Estimates for ideal, clean interfaces

compound & functional & remark & result \\
\hline
TiSi$_2$(010) [Cmcm] on LaRh$_2$(100) [Fd$\bar{3}$m] & surrogate r²SCAN+rVV10 & - & work of separation per unit area 3.78 J/m² \\
I4/m Ti5Te4(110) on P3121 Te(10-10) & surrogate r²SCAN+rVV10 & this method failed a lab check: work of separation & work of separation per unit area 0.5 J/m² \\
Sr$_2$TiO$_4$(001) [I4/mmm] on BaWO$_4$(001) [I4$_1$/a] & surrogate r²SCAN+rVV10 & - & work of separation per unit area 0.88 J/m² \\
NbC(100) [Fm$\bar{3}$m] on TaNi$_2$(110) [I4/mmm] & surrogate r²SCAN+rVV10 & - & work of separation per unit area 3.38 J/m² \\
SnSb$_2$Te$_4$(0001) [R$\bar{3}$m] on NaCl(110) [Fm$\bar{3}$m] & surrogate r²SCAN+rVV10 & - & work of separation per unit area 0.25 J/m² \\
SnO(001) [P4/nmm] on GeSe(001) [Pnma] & surrogate r²SCAN+rVV10 & - & work of separation per unit area 0.35 J/m² \\
CoGa$_3$(100) [P4$_2$/mnm] on Li(110) [Im$\bar{3}$m] & surrogate r²SCAN+rVV10 & - & work of separation per unit area 1.96 J/m² \\
Ni$_3$Si(100) [Pm$\bar{3}$m] on NaTmS$_2$(10$\bar{1}$4) [R$\bar{3}$m] & surrogate r²SCAN+rVV10 & this method failed a lab check: work of separation & work of separation per unit area 2.01 J/m² \\
FeNi$_3$(110) [Pm$\bar{3}$m] on PtAl(100) [P2$_1$3] & surrogate r²SCAN+rVV10 & - & work of separation per unit area 3.37 J/m² \\
Co(0001) on TiSi-terminated Ti$_5$Si$_3$(0001) & surrogate r²SCAN+rVV10 & this method has passed no lab check, and failed one on pairs that react & interface separation energy 4.11 J/m² \\
Ag(100) [Fm$\bar{3}$m] on AlAs(100) [F$\bar{4}$3m] & surrogate r²SCAN+rVV10 & this method failed a lab check: work of separation & work of separation per unit area 1.34 J/m² \\
MoTe$_2$(001) [P2$_1$/m] on YNi$_2$(100) [Fd$\bar{3}$m] & surrogate r²SCAN+rVV10 & - & work of separation per unit area 1.52 J/m² \\